Surrogate-model predictions

Crystal & Method & Remark & Result \\
\hline
Cmcm CaAg(010) on P63/mmc Ti2GaC(0001) & ML-r2SCAN+rVV10 & - & work of separation per unit area 2.1 J/m^2 \\
TiN(001) on Ta2B(101) (CuAl2 structure) & ML-r2SCAN+rVV10 & this method has passed no lab check, and failed one on pairs that react & interface separation energy 3.6 J/m^2 \\
GdFeO3-type SrRuO$_{3}$ (010)/ε-Ni$_{3}$N (0001) interface & ML-r2SCAN+rVV10 & - & work of separation per unit area 3.1 J/m^2 \\
tetragonal ZnSnP$_{2}$ (100)/tetragonal PdSe (001) interface & ML-r2SCAN+rVV10 & - & work of separation per unit area 1.1 J/m^2 \\
tetragonal Nb$_{5}$Si$_{3}$ (101)/trigonal Ti$_{2}$O (10$\bar{1}$0) interface & ML-r2SCAN+rVV10 & - & work of separation per unit area 4.8 J/m^2 \\
Pa-3 CoS2(100) on Pm-3m LiTl(100) & ML-r2SCAN+rVV10 & - & work of separation per unit area 1.5 J/m^2 \\
B1 LiF (100)/tetragonal AlInP$_{2}$ (112) [zincblende (110)] interface & ML-r2SCAN+rVV10 & - & work of separation per unit area 0.4 J/m^2 \\
Pnma Cr3C2(001) on Fm-3m PbSe(100) & ML-r2SCAN+rVV10 & this method failed a lab check: work of separation & work of separation per unit area 2.2 J/m^2 \\
Fm-3m Cu(100) on P63/mmc Ru(10-11) & ML-r2SCAN+rVV10 & - & work of separation per unit area 4.2 J/m^2 \\
Im-3m Mo(110) on R-3 CaPtF6(12-32) & ML-r2SCAN+rVV10 & this method failed a lab check: work of separation & work of separation per unit area 3.2 J/m^2 \\
rhombohedral Ni$_{3}$C (01$\bar{1}$2)/orthorhombic BeSiN$_{2}$ (010) interface & ML-r2SCAN+rVV10 & this method failed a lab check: work of separation & work of separation per unit area 2.9 J/m^2 \\
B2 TmTl (110)/orthorhombic V$_{6}$Si$_{5}$ (011) interface & ML-r2SCAN+rVV10 & - & work of separation per unit area 2.5 J/m^2 \\
tetragonal NbAs (103)/tetragonal InBi (001) interface & ML-r2SCAN+rVV10 & - & work of separation per unit area 0.7 J/m^2 \\
trigonal Ti$_{6}$O (0001)/hexagonal close-packed Lu (0001) interface & ML-r2SCAN+rVV10 & - & work of separation per unit area 3.4 J/m^2 \\
cubic LuMg (100)/tetragonal AgInSe$_{2}$ (101) interface & ML-r2SCAN+rVV10 & this method failed a lab check: work of separation & work of separation per unit area 3.2 J/m^2 \\
cubic InAs (100)/orthorhombic Sr$_{2}$In$_{2}$O$_{5}$ (100) interface & ML-r2SCAN+rVV10 & - & work of separation per unit area 2.6 J/m^2 \\
orthorhombic Ru$_{2}$Si (001)/cubic LaRh$_{2}$ (100) interface & ML-r2SCAN+rVV10 & - & work of separation per unit area 3.5 J/m^2 \\
B1 HoS (100)/trigonal Co$_{2}$AlSi$_{2}$ (01$\bar{1}$1) interface & ML-r2SCAN+rVV10 & - & work of separation per unit area 1.8 J/m^2 \\
cubic YZn (110)/zircon-type YVO$_{4}$ (110) interface & ML-r2SCAN+rVV10 & this method failed a lab check: work of separation & work of separation per unit area 1.5 J/m^2 \\
tetragonal WB (112)/orthorhombic PtGe$_{2}$ (110) interface & ML-r2SCAN+rVV10 & - & work of separation per unit area 2.2 J/m^2 \\
antifluorite Be$_{2}$C (111)/rhombohedral B$_{6}$As (0001) interface & ML-r2SCAN+rVV10 & - & work of separation per unit area 1.7 J/m^2 \\
K(110) on Ta-ended TaB2(0001) (aluminium diboride structure) & ML-r2SCAN+rVV10 & this method has passed no lab check, and failed one on pairs that react & interface separation energy 0.9 J/m^2 \\
P4mm PbTiO3(100) on I4/mmm Sm2O2Te(102) & ML-r2SCAN+rVV10 & - & work of separation per unit area 1.7 J/m^2 \\
hexagonal CdS (0001)A/cubic Li$_{2}$S (111) interface & ML-r2SCAN+rVV10 & - & work of separation per unit area 0.7 J/m^2 \\
L12 ScRh$_{3}$ (100)/rosiaite-type PbSb$_{2}$O$_{6}$ (10$\bar{1}$2) interface & ML-r2SCAN+rVV10 & this method failed a lab check: work of separation & work of separation per unit area 2.9 J/m^2 \\
tetragonal PdS (110)/orthorhombic Ca$_{3}$SiO (100) interface & ML-r2SCAN+rVV10 & - & work of separation per unit area 2.1 J/m^2 \\
cubic Cu$_{3}$Au (100)/cubic Si (110) interface & ML-r2SCAN+rVV10 & this method failed a lab check: work of separation & work of separation per unit area 3.1 J/m^2 \\
skutterudite CoSb$_{3}$ (110)/cubic TiPtSn (110) interface & ML-r2SCAN+rVV10 & - & work of separation per unit area 2.5 J/m^2 \\
Ir(111) on Ta2Si(112) (CuAl2 structure) & ML-r2SCAN+rVV10 & this method has passed no lab check, and failed one on pairs that react & interface separation energy 5.1 J/m^2 \\
Pd(001) on CaWO4(112) (scheelite structure) & ML-r2SCAN+rVV10 & this method failed a lab check: a work of adhesion's change between two substrates & interface separation energy 0.9 J/m^2 \\
rhombohedral HgIn (10$\bar{1}$4)/pyrite CuS$_{2}$ (100) interface & ML-r2SCAN+rVV10 & - & work of separation per unit area 0.8 J/m^2 \\
tetragonal Y$_{2}$BiO$_{2}$ (103)/orthorhombic Rh$_{2}$S$_{3}$ (001) interface & ML-r2SCAN+rVV10 & this method failed a lab check: work of separation & work of separation per unit area 1.6 J/m^2 \\